Formula  Symmetry  Case  Method  Result
FO₅Ti₃  P1̄  evaluated at temperature T = 300 K  ML-r2SCAN+U  κ_lat without phonon-isotope scattering 6.4 W/(m K)
H₂KO₆Sb₂V  Cmc2₁  evaluated at temperature T = 300 K  ML-r2SCAN+U  κ_lat without phonon-isotope scattering 1.80 W/(m K)
Cs₃IN₅Pa  P1̄  evaluated at temperature T = 300 K  ML-r2SCAN meta-GGA  κ_lat without phonon-isotope scattering 0.98 W/(m K)
Mn₁₇Se₁₅  Pm3̄m  evaluated at temperature T = 300 K  ML-r2SCAN meta-GGA  κ_lat without phonon-isotope scattering 2.35 W/(m K)
As₃GeNa₅  P2₁/c  evaluated at temperature T = 300 K  ML-r2SCAN meta-GGA  κ_lat without phonon-isotope scattering 0.75 W/(m K)
Ga₂KRbTe₃  C2/m  temperature: 300  ML-r2SCAN+rVV10  average LTC at 300 K excluding isotope scattering, from r2SCAN Boltzmann transport calculations 0.75 W/(m K)
CaHfLu₂Se₆  C2/m  evaluated at temperature T = 300 K  ML-r2SCAN+rVV10  κ_lat without phonon-isotope scattering 3.4 W/(m K)
Cu₄S₃Se₃Si₂  I4̄m2  -  ML-r2SCAN meta-GGA  average LTC at 300 K excluding isotope scattering, from r2SCAN Boltzmann transport calculations 3.8 W/(m K)